All results below come from a machine-learned surrogate that estimates what the named method would give; none is a calculation or measurement. Some random noise has been added.

Here the incremental binding energy (separate cluster and interstitial minus the combined complex, all neutral) for the defect in α-Ge made by adding a single vanadium interstitial to a vacancy decorated with four Zn on adjacent substitutional sites is given by ML-hybrid DFT (HSE06) as about 2.6 eV.
For the segregation energy (best interface site versus semiconductor bulk, negative values favour pile-up) of titanium at an interstitial site placed at the Sn-on-SiGe(001) interface (remark: an idealized interface), ML-DFT (r2SCAN) yields -1.0 eV.
For the Au(111)/La2O3(0001) junction incorporating titanium at a coverage of 3/4 ML (remark: not checked against measurements), the ML-DFT (r2SCAN) work of separation (relaxed, with the impurity staying on whichever surface gives the lower energy) is 1.9 J m-2.
Within ML-DFT (r2SCAN), the segregation energy (final minus initial energy as the dopant leaves the semiconductor interior for the best interface site) for interstitial aluminum at the interface between NiSb (NiAs type) and Si(001) (remark: an idealized interface) comes to -2.63 eV.
Next is one hafnium atom in an interstitial position at the buried interface of YB2-covered Si(111) (remark: an idealized interface), where ML-DFT (r2SCAN) puts the energy of segregation (dopant at the optimal interface site minus dopant in the semiconductor) at -1.6 eV.
The entry for molybdenum at an interstitial site at the interface between Ca (fcc) and Si(111) (remark: an idealized interface) records the ML-DFT (r2SCAN) interface segregation energy as about -1.46 eV.
ML-hybrid DFT (HSE06) puts the attachment energy (one extra neutral interstitial joining a neutral cluster, positive if bound) for the zirconium interstitial bound to a single As3V defect in diamond-cubic Ge (Fd-3m, no. 227) at 2.3 eV.
